Approximate values from a learned model for materials that may not exist (not first-principles results):

Q: What does ML-r²SCAN with HSE06 band edges give for the LuSi–β-Ga₂O₃(001) interface (remark: this method failed a lab check)?
A: The electron Schottky barrier is -0.12 eV.